Estimated by a model fitted to DFT

At the estimated r2SCAN+rVV10 level, ErSb (100) (Fm-3m) covered by Ta₂B (211) (I4/mcm) shows a work of separation of 2.4 J/m².

At the estimated r2SCAN+rVV10 level, InPO₄ (112) (Cmcm) covered by Co₂FeSi (110) (Fm-3m) (remark: this method failed a lab check: work of separation) shows a work of separation of 1.3 J/m².

At the estimated r2SCAN+rVV10 level, Co₂MnGa (110) (Fm-3m) covered by Ag₂F (10-10) (P-3m1) shows a work of separation of 2.1 J/m².

According to estimated r2SCAN+rVV10, ZnS (111)B (F-43m) covered by Ti₆O (0001) (P-31c) (remark: this method failed a lab check: work of separation) has a work of separation of 3 J/m².

According to estimated r2SCAN+rVV10, V₂AlC (0001) (P6₃/mmc) covered by FeNi₃ (100) (Pm-3m) has a work of separation of 6 J/m².

At the estimated r2SCAN+rVV10 level, P4/mmm CoPt(101) on P63/mmc InSe(0001) (remark: this method failed a lab check: work of separation) shows a work of separation of 0.7 J/m².

According to estimated r2SCAN+rVV10, Cu (100) (Fm-3m) covered by ZrH₂ (101) (I4/mmm) has a work of separation of 2.5 J/m².

According to estimated r2SCAN+rVV10, 4H SiC(11-20) on R-3c Fe2O3(01-12) has a work of separation of 3.5 J/m².

At the estimated r2SCAN+rVV10 level, PbO (100) (Pbcm) covered by BaAg₅ (10-10) (P6/mmm) (remark: this method failed a lab check: work of separation) shows a work of separation of 0.6 J/m².

According to estimated r2SCAN+rVV10, ScF₃ (110) (Pm-3m) covered by BiOCl (001) (P4/nmm) has a work of separation of 0.3 J/m².

At the estimated r2SCAN+rVV10 level, MnPt (101) (P4/mmm) covered by Cu (111) (Fm-3m) shows a work of separation of 3.2 J/m².

According to estimated r2SCAN+rVV10, RbAlF₄ (001) (P4/mbm) covered by Ac (111) (Fm-3m) (remark: this method failed a lab check: work of separation) has a work of separation of 0.1 J/m².

At the estimated r2SCAN+rVV10 level, KPrS₂ (10-14) (R-3m) covered by Ru (10-10) (P6₃/mmc) (remark: this method failed a lab check: work of separation) shows a work of separation of 1.8 J/m².

At the estimated r2SCAN+rVV10 level, Sr₂Sn (101) (Pnma) covered by Ru (10-11) (P6₃/mmc) (remark: this method failed a lab check: work of separation) shows a work of separation of 2.5 J/m².

According to estimated r2SCAN+rVV10, NiAl(110) on MoSi-ended Mo3Si(001) (A15 structure) (remark: this method has passed no lab check, and failed one on pairs that react) has a work of separation of 3.5 J/m².

According to estimated r2SCAN+rVV10, InSe (0001) (R3m) covered by NiMnSb (111) (F-43m) (remark: this method failed a lab check: work of separation) has a work of separation of 1.5 J/m².

At the estimated r2SCAN+rVV10 level, NbN (100) (Fm-3m) covered by PtSn (10-10) (P6₃/mmc) shows a work of separation of 1.3 J/m².

According to estimated r2SCAN+rVV10, V₃S (101) (I-42m) covered by YRh₂ (111) (Fd-3m) has a work of separation of 3 J/m².

At the estimated r2SCAN+rVV10 level, YOF (0001) (R-3m) covered by CaI₂ (0001) (P-3m1) shows a work of separation of 0.2 J/m².

According to estimated r2SCAN+rVV10, TiH₂ (101) (I4/mmm) covered by YbSi₂ (10-11) (P6/mmm) has a work of separation of 1.7 J/m².

According to estimated r2SCAN+rVV10, P-421m BaTe3(100) on Fd-3m Si(110) has a work of separation of 1.1 J/m².

At the estimated r2SCAN+rVV10 level, Fm-3m SrF2(111) on P-3m1 SrMg2N2(10-11) shows a work of separation of 0.4 J/m².

At the estimated r2SCAN+rVV10 level, a Re (0001) coating on fluorite-type CaF₂ (111) (remark: this method failed a lab check: a work of adhesion's change between two substrates) shows a work of separation of 0.5 J/m².

According to estimated r2SCAN+rVV10, K (110) (Im-3m) covered by TaSi₂ (10-10) (P6₄22) has a work of separation of 1.1 J/m².